These calculated values have been blurred a little, so none is exact.

For the interface of GaP on Si(001), the approximate HSE06 band offset CBM(GaP) − CBM(Si) is 0.34 eV.
For the calcium-zinc pair (Ca_Ga–Zn_Ga) in wurtzite GaN, we find the approximate r2SCAN lowest obtained energy ΔE_min at 4.5 Å defect spacing and charge -2, measured from the closest-pair configuration to be -0.12 eV.
Method: approximate r2SCAN+rVV10 with HSE06 band edges; property: band offset VBM(WSi2N4) − VBM(GeBi2Te4); structure: the 2D heterostructure GeBi2Te4/WSi2N4 (remark: this method failed a lab check: barrier for holes); value: -0.38 eV.
Q: What is the approximate r2SCAN dopant energy on the In sublattice deep inside In0.5Ga0.5As, relative to the primary interface site for Ge_Ga or Ge_In at the In0.5Ga0.5As/InP(001) interface (1.43×10¹⁴ per cm²)? A: about -0.04 eV.
Approximate HSE06 puts the solute segregation energy ΔE_seg referenced to a bulk-like site in Ge for C in place of Ge at the interface of GaAs on Ge(110) (1.46×10¹⁴ per cm²) at about -0.24 eV.
